Estimated by a model fitted to DFT

{"compound": "LaH2(110) [Fm-3m] covered by Ag(111) [Fm-3m]", "method": "ML-estimated r2SCAN+rVV10", "ideal work of separation (W_sep) [J/m2]": 1.37}